crystal	symmetry	case	theory	remark	result
CaLa2TiO6	P2_1/c	(10-2) slab	ML-r2SCAN	-	VBM depth below vacuum 5.14 eV
SrGa2Co	Pmmn	-	ML-HSE06	-	estimated Eg 0.00 eV
AlAs0.1875P0.3125Sb0.5/Cd0.375Mg0.625Se on ZnTe(110)	-	-	ML-HSE06+SOC	this method failed a lab check	valence band offset of AlAs0.1875P0.3125Sb0.5 with respect to Cd0.375Mg0.625Se 1.58 eV
CuGaSe2(101) [I-42d]/SiO2(100) [P4_32_12] heterointerface	-	-	ML-r2SCAN+rVV10 with HSE06 band edges	-	valence band offset of CuGaSe2 with respect to SiO2 3.43 eV
Sr2CaMg7Ti12	R-3m	-	ML-r2SCAN	-	ωp 1.70 eV
amorphous SiO2–HfO2 dielectric stack incorporating a layer of Ca–Li–O with cation fractions of 50% Ca and 50% Li	-	-	ML-r2SCAN	a learned potential made the glass; this method failed a lab check; the HfO2 is largely crystalline	Vth shift -0.865 V
Ca2Mg5Pa2PN7	P4/mmm	-	ML-r2SCAN	-	valence-band hole effective mass 0.76 m_e
GaAs/Zn0.3125Cd0.6875Se0.9375Te0.0625 interface, (001) orientation, at the in-plane lattice constant of InAs	-	-	ML-HSE06+SOC	this method failed a lab check	conduction band offset of Zn0.3125Cd0.6875Se0.9375Te0.0625 with respect to GaAs 0.16 eV
Zn0.3125Cd0.6875Se/In0.625Al0.375As0.8125Sb0.1875 interface, (001) orientation, at the in-plane lattice constant of In0.75Al0.25As	-	-	ML-HSE06+SOC	this method failed a lab check	conduction band offset of In0.625Al0.375As0.8125Sb0.1875 with respect to Zn0.3125Cd0.6875Se 0.21 eV
Zn2PGe	P21/m	-	ML-r2SCAN	-	estimated Eg 0.00 eV
HfB2(10-11) [P6/mmm]/ZrCoBi(110) [F-43m] stack	-	-	ML-r2SCAN+rVV10	this method failed a lab check	interfacial work of separation 2.94 J m-2
amorphous 46.1SiO2·21.2La2O3·32.7SrO	-	-	ML-HSE06	a learned potential made the glass	estimated Eg including tail states 5.34 eV
SrS2(112) [I4/mcm]/WC(10-10) [P-6m2] stack, coincidence cell 2	-	-	ML-r2SCAN+rVV10	this method failed a lab check	interfacial work of separation 1.36 J m-2
Sc(0001) bonded to TaB(111)	-	-	ML-r2SCAN+rVV10	this method failed a lab check	interfacial work of separation 3.97 J m-2
Y2W2O9	P21/c	(11-1) surface	ML-r2SCAN+rVV10	-	VBM depth below vacuum 7.42 eV
Mo(111)–1L-HfSe2 interface	-	-	ML-r2SCAN+rVV10 with HSE06 band edges	this method failed a lab check	Schottky barrier Φn 0.21 eV